Estimates for ideal, clean interfaces

When an orthorhombic Zr₃AlN (001)/cubic FeRh (110) junction is calculated with ML-predicted r2SCAN+rVV10, the W_sep is 3.4 J/m2. When an orthorhombic V₂MoO₈ (010)/monoclinic ZnAs₂ (100) junction is calculated with ML-predicted r2SCAN+rVV10, the W_sep is 0.8 J/m2.